Surrogate-model predictions for possibly hypothetical materials (not simulated directly).

Calculations on a dilute Sb solute in Nb (Im-3m) with ML-r²SCAN yield an enthalpy of solution from the pure element of -1.06 eV.
Calculations on a Sr0.6Hf0.4O1.4/InP stack with ML-r2SCAN with hybrid band edges (remark: a learned potential made the glass; this method failed a lab check) yield an electron tunneling barrier of 2.35 eV.
With ML-r²SCAN, we obtain for a-(Hf0.58Ti0.42)O2 (remark: a learned potential made the glass) a total dielectric constant (electronic + ionic) of 22.8.
Calculations on Mg32GaAg7Ru8 (P4/mmm, no. 123) with ML-r²SCAN yield a compression modulus of 67 GPa.